Calculated results with some random noise added

wurtzite aluminum nitride, (N_i–B_Al) defect complex; approximate HSE; pair binding energy (isolated defects minus complex) for p-type limit, EF = Ev: 1.72 eV
monoclinic HfO2 [P21/c], C on O's site next to Ta on Hf's site; approximate HSE; pair binding energy (isolated defects minus complex) for neutral pair from neutral constituents: 3.22 eV
zincblende gallium arsenide [F-43m], (V_Ga–V_As) defect complex; approximate HSE (remark: v_As can rearrange into a lower defect; v_Ga can rearrange into a lower defect); pair binding energy (isolated defects minus complex) for V_As⁺ + V_Ga³⁻ -> (V_As–V_Ga)²⁻: 2.05 eV
diamond (carbon), (Sn_C–Mg_C) defect complex; approximate HSE; pair binding energy (isolated defects minus complex) for p-type limit, EF = Ev: 5.39 eV
wurtzite GaN [P63mc], Li on Ga's site next to P on N's site; approximate HSE (remark: Li_Ga–P_N can rearrange into a lower defect); pair binding energy (isolated defects minus complex) for Li_Ga⁻ + P_N⁰ -> (Li_Ga–P_N)⁻: 1.08 eV
beta-gallium oxide [C2/m], (Sn_Ga–S_O) defect complex; approximate HSE (remark: S_O–Sn_Ga(+5) may not be converged; S_O(+4) may not be converged; the host may rearrange around S_O(+4)); pair binding energy (isolated defects minus complex) for S_O⁴⁺ + Sn_Ga⁺ -> (S_O–Sn_Ga)⁵⁺: -2.05 eV
alpha-Al2O3 [R-3c], N on O's site next to interstitial Cu; approximate HSE; pair binding energy (isolated defects minus complex) for N_O⁺ + Cu_i²⁺ -> (N_O–Cu_i)³⁺: -0.45 eV